Al3H33C35 in P4/nmm / ML-r2SCAN / enthalpy of formation 0.0 eV per atom
Cs2LiBiCl6 in P1 / ML-r2SCAN / enthalpy of formation -1.9 eV per atom